{"formula": "CdP2", "sg": "Pna21", "case": "Si on P's site", "xc": "ML-r²SCAN with HSE06 band edges", "remark": "further charges may be stable", "charge-state transition level (-1/0) referenced to the VBM [eV]": 0.67}
{"formula": "KTlAg2Ta3WO12", "sg": "P-1", "case": "(010) surface", "xc": "ML-r2SCAN", "specific surface energy [J m⁻²]": 0.89}
{"formula": "NiSb2 deposited on O-terminated diamond(001)", "xc": "ML-r²SCAN with HSE06 band edges", "remark": "this method failed a lab check", "n-type Schottky barrier [eV]": 3.00}
{"formula": "cubic Ir(111)/tetragonal CdZnTe2(100) [zincblende (110)] junction", "xc": "ML-r²SCAN+rVV10", "remark": "this method failed a lab check", "interfacial work of separation [J m⁻²]": 1.83}
{"formula": "Ag", "case": "dilute Sb impurity", "xc": "ML-r2SCAN", "solution energy relative to the elemental solute [eV]": 0.23}
{"formula": "Cr4O5F2", "sg": "P-1", "xc": "ML-r²SCAN+U+rVV10", "B0 [GPa]": 146}
{"formula": "cubic CdTe(110)/tetragonal Sr3SiO5(110) junction", "xc": "ML-r²SCAN+rVV10", "remark": "this method failed a lab check", "interfacial work of separation [J m⁻²]": 0.65}
{"formula": "KZrCr3Si2O11", "sg": "P21/c", "xc": "ML-r²SCAN+U", "estimated energy band gap [eV]": 2.84}
{"formula": "spinel Y2MgSe4", "case": "selenium vacancy defect, at the chemical potential limit most favorable to the defect", "xc": "ML-r²SCAN+rVV10 with HSE06 band edges", "remark": "further charges may be stable", "defect formation energy E^f for a mid-gap Fermi level [eV]": 0.66}
{"formula": "PtRe–a-HfO2 interface, with 2 interfacial O atoms per nm²", "xc": "ML-r2SCAN", "remark": "a learned potential made the glass; this method failed a lab check", "effective work function of the metal on the dielectric [eV]": 4.87}
{"formula": "Cu2HgGeTe4", "sg": "I-42m", "case": "(103) surface", "xc": "ML-r²SCAN+rVV10", "VBM depth below vacuum [eV]": 4.92}
{"formula": "C7H6BNO3", "sg": "#14", "xc": "ML-r²SCAN+rVV10", "estimated energy band gap [eV]": 3.20}
{"formula": "Ti", "sg": "P63/mmc", "case": "dilute P solute", "xc": "ML-r2SCAN", "solution energy relative to the elemental solute [eV]": -1.82}
{"formula": "Th4B2AsC5", "sg": "I222", "case": "(102) surface", "xc": "ML-RPBE", "hydrogen adsorption energy calculated with the RPBE functional [eV]": -0.74}
{"formula": "crystalline MoV–a-Al2O3 interface", "xc": "ML-r2SCAN", "remark": "a learned potential made the glass", "unrelaxed Wad [J m⁻²]": 2.75}
{"formula": "Cd8In8P8S7O", "sg": "Pmm2", "xc": "ML-r2SCAN", "ε(0)": 11.4}
{"formula": "Ni2HgGe3N6", "sg": "#122", "xc": "ML-DD-RSH-CAM with spin-orbit coupling", "estimated energy band gap [eV]": 2.21}
{"formula": "Se59Sn16Ta25 glass", "xc": "ML-r²SCAN with HSE06's shift", "remark": "a learned potential made the glass; this method failed a lab check", "estimated Tauc gap [eV]": 1.65}
{"formula": "B30H28Te4Mo4", "sg": "#2", "xc": "ML-r²SCAN+rVV10", "conduction-band effective mass [m₀]": 3.5}
{"formula": "CaThO3(11-20) surface", "sg": "#161", "xc": "ML-r2SCAN", "VBM depth below vacuum [eV]": 5.40}
{"formula": "CsLiTeS3", "sg": "#14", "xc": "ML-r²SCAN+rVV10", "remark": "without LO-TO splitting", "highest-frequency Γ mode without LO–TO splitting [cm⁻¹]": 431}
{"formula": "Ag2TeSnS4", "sg": "#31", "xc": "ML-r²SCAN and r²SCAN+rVV10", "high-frequency dielectric constant ε∞": 8.6}
{"formula": "Cu3Al5As2Se6", "sg": "I-43m", "xc": "ML-r²SCAN+rVV10", "shear modulus G [GPa]": 32.7}
{"formula": "AgY5S8", "sg": "#216", "case": "evaluated at temperature T = 300 K", "xc": "ML-r2SCAN", "lattice thermal conductivity κ_pure of isotopically pure material [W/m·K]": 2.46}
{"formula": "Sr2YGeS5", "sg": "#36", "xc": "ML-r2SCAN", "shear modulus G [GPa]": 26.7}
{"formula": "Li15Cu9Ti8Ge4O36", "sg": "P-1", "xc": "ML-r²SCAN+U", "B0 [GPa]": 116}
{"formula": "In0.41Zn0.35Ge0.24O1.445 glass", "xc": "ML-r²SCAN+rVV10", "remark": "a learned potential made the glass", "ΔEf [eV per atom]": -1.71}
{"formula": "amorphous Ge80Ti12Y8 oxynitride with 11% N", "xc": "ML-HSE06", "remark": "a learned potential made the glass", "estimated Eg including tail states [eV]": 3.90}
{"formula": "amorphous Sb20Ge14As58S8", "xc": "ML-r²SCAN+D3", "remark": "a learned potential made the glass", "formation energy E_f [eV per atom]": 0.03}
{"formula": "KSr3RhO6", "sg": "#167", "xc": "ML-r2SCAN", "estimated energy band gap [eV]": 0.12}
{"formula": "CuInGa4Te8", "sg": "#111", "xc": "ML-r²SCAN+rVV10", "hole eff. mass [m₀]": 0.65}
{"formula": "interface of LaIn0.75Al0.25O3 with KTaO3 (substrate: LaScO3(001))", "xc": "an ML model of a dielectric-dependent hybrid + spin-orbit coupling", "remark": "this method failed a lab check", "valence-band edge of LaAl0.25In0.75O3 above that of KTaO3 [eV]": 0.11}